Task: estimate the ML-HSE06, on the structure from r2SCAN+U result for Y2Ge2O7 [I4_1md, #109].
Answer: optical dielectric constant 3.7

Task: estimate the ML-hybrid DFT (HSE06) result for HfSe2S [P21/m].
Answer: optical dielectric constant 8

Q: What does ML-hybrid DFT (HSE06) give for double perovskite Sr2InTaO6?
A: The optical dielectric constant is 3.9.

Q: What does ML-r2SCAN and r2SCAN+rVV10 give for Al2Te5 [C2/m, #12]?
A: The optical dielectric constant is 10.

Task: estimate the ML-r2SCAN and r2SCAN+rVV10 result for KLuTe2 [R-3m, #166].
Answer: optical dielectric constant 6.0

Q: What does ML-hybrid DFT (HSE06) give for HoCrSbO6 [C2, #5]?
A: The optical dielectric constant is 4.4.

Task: estimate the ML-DFT (r2SCAN) result for Sr2Cu2PbO2S2 [I4/mmm, #139].
Answer: optical dielectric constant 6.8

Task: estimate the ML-DFT (r2SCAN) result for Ra2InSb2F [P2_12_12_1, #19].
Answer: optical dielectric constant 9